At the ML-r2SCAN+rVV10 level, Ce2SbS6 (P-31m) shows a predicted VBM–CBM gap of 0.00 eV. According to ML-r2SCANh, Li<sub>2</sub>Zr<sub>3</sub>O<sub>7</sub> (P2<sub>1</sub>/m, no. 11) has a static k value of 15.4. At the ML-DFT-r2SCAN level, Hf2TiAl (Pmma) shows a heat of formation of -0.21 eV/atom. According to ML-DFT-HSE06, amorphous Sb31Se69 (remark: a learned potential made the glass) has a predicted E<sub>g</sub> excluding tail states of 1.41 eV. According to ML-HSE06 with spin–orbit coupling, the Si<sub>0.625</sub>Ge<sub>0.34375</sub>Sn<sub>0.03125</sub>/InGaAs (6.25% In) interface on a (110) GaAs substrate (remark: this method failed a lab check) has a conduction band lineup (second layer measured from the first layer) of 0.12 eV. According to ML-DFT-r2SCAN, a (010)-oriented surface of Sr<sub>2</sub>Au<sub>5</sub>W<sub>5</sub> (Pmmm, no. 47) has an E<sub>surf</sub> of 1.11 J/m2. According to ML-r2SCAN+rVV10 with HSE06 band edges, NaHF<sub>2</sub>(01-12) [R-3m] contacted by PtSn(10-10) [P6<sub>3</sub>/mmc] (remark: this method failed a lab check) has an E<sub>c</sub> − E<sub>F</sub> at the interface of 3.31 eV. According to ML-DFT-r2SCAN, TmRuZn (Pnma) has a shear elastic modulus of 35.7 GPa. At the ML-r2SCAN+rVV10 level, amorphous Ti64H36 at 2.067 g/cm³ (remark: a learned potential made the glass) shows an E<sub>form</sub> of -0.23 eV/atom. At the ML model of a learned potential level, amorphous Si–Ti–Sr–O–N (19.6 at.% Si, 13.7 at.% Ti, 1.8 at.% Sr, 58.5 at.% O and 6.5 at.% N) shows a density of 3.02 g/cm³. According to ML-r2SCAN+rVV10, double-layer GaGeS (remark: this method failed a lab check) has a W<sub>sep</sub> of 0.253 J/m2. At the ML-RPBE level, a (001)-oriented surface of CrPt<sub>2</sub> (I4/mmm, no. 139) shows a RPBE-calculated hydrogen adsorption energy ΔE_H* of -0.14 eV.